Estimates from a network trained on simulations (not calculations):

At the ML-DD-RSH-CAM level, a substitutional Si impurity at the Ga site in magnesium gallate (Imma) (remark: further charges may be stable) shows a transition level above valence band (+1/0) of 6.16 eV.
According to ML-r2SCAN with HSE06 band edges, the H interstitial in AuOF (R-3) (remark: further charges may be stable) has a transition level above valence band (+1/0) of 1.94 eV.
At the ML-r2SCAN with HSE06 band edges level, K on the Ba site in KBaMg3As3 (P4/nmm) (remark: further charges may be stable) shows a transition level above valence band (+1/0) of 0.01 eV.
At the ML-HSE06 level, the Mg self-interstitial in Mg4Ge3O10 (I4/mmm) (remark: further charges may be stable) shows a transition level above valence band (+1/0) of 4.35 eV.
According to ML-DD-RSH-CAM, Sn on the Mg site in LiNbO3-type magnesium metastannate (remark: further charges may be stable) has a transition level above valence band (+1/0) of 5.11 eV.
According to ML-HSE06, C on N's site in Ca4TiN4 (P-1) (remark: further charges may be stable) has a transition level above valence band (+1/0) of 0.60 eV.
At the ML-HSE06 level, V on Ge's site in GeO2 (P3121) (remark: further charges may be stable) shows a transition level above valence band (+1/0) of 3.07 eV.
At the ML-HSE06 level, Bi on the S site in Bi2O(SO4)2 (P-1) (remark: further charges may be stable) shows a transition level above valence band (+1/0) of 1.11 eV.
At the ML-r2SCAN with HSE06 band edges level, a substitutional Se impurity at the As site in keutschite (AgCu2AsS4) (remark: further charges may be stable) shows a transition level above valence band (+1/0) of 0.62 eV.
According to ML-HSE06, a substitutional C impurity at the Se site in yttrium sesquiselenide (Fddd) (remark: further charges may be stable) has a transition level above valence band (+1/0) of 0.72 eV.
At the ML-r2SCAN with HSE06 band edges level, B on Si's site in Cu2MgSiSe2S2 (Fmm2) (remark: further charges may be stable) shows a transition level above valence band (+1/0) of 0.13 eV.
At the ML-HSE06 level, the Zn self-interstitial in Pb2ZnSi2O7 (C2/c) (remark: further charges may be stable) shows a transition level above valence band (+1/0) of 3.09 eV.
At the ML-r2SCAN with HSE06 band edges level, Ga on Cu's site in CuSi2P3 (Cc) (remark: further charges may be stable) shows a transition level above valence band (+1/0) of 0.94 eV.
According to ML-r2SCAN with HSE06 band edges, Mo on P's site in Ba4P2O9 (C2/c) (remark: further charges may be stable) has a transition level above valence band (+1/0) of 3.78 eV.
According to ML-HSE06, a F-site vacancy in BaZr2F10 (C2/c) (remark: further charges may be stable) has a transition level above valence band (+1/0) of 7.33 eV.
At the ML-DD-RSH-CAM level, an O-site vacancy in MgCaO2 (Pnma) (remark: further charges may be stable) shows a transition level above valence band (+1/0) of 4.88 eV.
At the ML-r2SCAN with HSE06 band edges level, Cr on the Mo site in Y2Cr2Mo3O18 (C2) (remark: further charges may be stable) shows a transition level above valence band (+1/0) of 1.22 eV.
According to ML-r2SCAN with HSE06 band edges, a substitutional Tm impurity at the Cd site in MgCdSi2P4 (I-4) (remark: further charges may be stable; 4f levels left out) has a transition level above valence band (+1/0) of 2.04 eV.
According to ML-r2SCAN with HSE06 band edges, the In self-interstitial in indium(III) sulfide (R-3c) (remark: further charges may be stable) has a transition level above valence band (+1/0) of 1.41 eV.
At the ML-r2SCAN+rVV10 with HSE06 band edges level, an As-site vacancy in HgAl4As4Se (R3m) (remark: further charges may be stable) shows a transition level above valence band (+1/0) of 0.91 eV.
According to ML-DD-RSH-CAM, Na on the K site in K2NaYF6 (Fm-3m) (remark: further charges may be stable) has a transition level above valence band (+1/0) of 3.78 eV.
At the ML-HSE06 level, the H interstitial in scandium vanadate (Cmcm) (remark: further charges may be stable) shows a transition level above valence band (+1/0) of 3.14 eV.
According to ML-r2SCAN with HSE06 band edges, a substitutional Nb impurity at the As site in indium(III) arsenide (P-421m) (remark: further charges may be stable) has a transition level above valence band (+1/0) of 0.25 eV.
At the ML-r2SCAN with HSE06 band edges level, Si vacancy in ScSiSe3 (P21/c) (remark: further charges may be stable) shows a transition level above valence band (+1/0) of 0.51 eV.